Machine-learning estimates, not calculations

crystal  functional  remark  W_sep [J m⁻²]
Fm-3m VH2(111) on P63/mcm Zr5Si3(0001)  ML-predicted r2SCAN+rVV10  -  2.72
orthorhombic PdGe (011)/tetragonal Pt₂Si (101) interface  ML-predicted r2SCAN+rVV10  -  2.11
orthorhombic FeB (001)/cubic SrTiO₃ (110) interface  ML-predicted r2SCAN+rVV10  this method failed a lab check: work of separation  1.82
hexagonal Ti (0001)/full-Heusler Co₂FeSi (100) interface  ML-predicted r2SCAN+rVV10  -  4.83
tetragonal BaO₂ (001)/tetragonal Sr₂ZnN₂ (001) interface  ML-predicted r2SCAN+rVV10  -  1.13
B1 ErAs (100)/cubic CaO (100) interface  ML-predicted r2SCAN+rVV10  this method failed a lab check: work of separation  0.59
rock-salt NbN (100)/bct In (001) interface  ML-predicted r2SCAN+rVV10  -  1.09
R-3m PtTe(0001) on P21/m TaSe3(10-2)  ML-predicted r2SCAN+rVV10  -  0.29
C49 ZrSi₂ (001)/cubic LuRh₂ (100) interface  ML-predicted r2SCAN+rVV10  -  3.75
TaN-terminated Ta₂N (112̄1) with a CuZn (110) overlayer  ML-predicted r2SCAN+rVV10  this method has passed no lab check, and failed one on pairs that react  3.1
tetragonal Zr₃Ge (100)/tetragonal W₂B (001) interface  ML-predicted r2SCAN+rVV10  -  4.47
bct In (110)/cubic K₂O (110) interface  ML-predicted r2SCAN+rVV10  this method failed a lab check: work of separation  0.93
cubic Nb₃Sn (110)/monoclinic As₂Se₃ (010) interface  ML-predicted r2SCAN+rVV10  this method failed a lab check: work of separation  3.31
tetragonal PdHg (101)/orthorhombic Ba₃P₄ (010) interface  ML-predicted r2SCAN+rVV10  this method failed a lab check: work of separation  1.06
WC-type ZrTe (101̄0)/monoclinic BiO₂ (100) interface  ML-predicted r2SCAN+rVV10  this method failed a lab check: work of separation  0.31
B32 LiGa (111)/cubic LaNi₂ (111) interface  ML-predicted r2SCAN+rVV10  -  1.92
Fm-3m Pt(110) on P-4m2 HgCdTe2(112) [zincblende (110)]  ML-predicted r2SCAN+rVV10  this method failed a lab check: work of separation  2.21
tetragonal Co₂B (211)/cubic LaMg (110) interface  ML-predicted r2SCAN+rVV10  -  3.31
tetragonal NbAs (001)/half-Heusler YPtSb (110) interface  ML-predicted r2SCAN+rVV10  this method failed a lab check: work of separation  3.03
P63/mmc Pt2B(0001) on P6/mmm YCu5(0001)  ML-predicted r2SCAN+rVV10  -  4.43
cubic YH₂ (110)/orthorhombic CdP₂ (100) interface  ML-predicted r2SCAN+rVV10  this method failed a lab check: work of separation  1.39
Cmcm BaPd(111) on P63/mmc V2AlC(0001)  ML-predicted r2SCAN+rVV10  -  2.39
cubic CsF (100)/tetragonal AgAlSe₂ (101) interface  ML-predicted r2SCAN+rVV10  -  0.32
P63/mmc NiAs(10-10) on I4/m Nb5Te4(110)  ML-predicted r2SCAN+rVV10  -  0.89
orthorhombic ScGe (010)/cubic HoTl (110) interface  ML-predicted r2SCAN+rVV10  -  1.77
orthorhombic perovskite SrNbO₃ (010)/monoclinic HfTe₃ (001) interface  ML-predicted r2SCAN+rVV10  -  1.47
cubic Co₂MnSi (110)/B2 TlCl (100) interface  ML-predicted r2SCAN+rVV10  this method failed a lab check: work of separation  0.56
orthorhombic ScAlN₂ (010) [wurtzite (10-10)]/trigonal SrZn₂P₂ (0001) interface  ML-predicted r2SCAN+rVV10  -  1.67
P6/mmm YGa2(0001) on Fm-3m Au(111)  ML-predicted r2SCAN+rVV10  -  2.9
Pm-3m TmAu(111) on P3121 GaPO4(0001)  ML-predicted r2SCAN+rVV10  this method failed a lab check: work of separation  3.33
cubic LaPb₃ (100)/hexagonal Be (101̄0) interface  ML-predicted r2SCAN+rVV10  -  2.12
Cu3Au-type VIr₃ (111)/thortveitite-type In₂Si₂O₇ (110) interface  ML-predicted r2SCAN+rVV10  this method failed a lab check: work of separation  1.8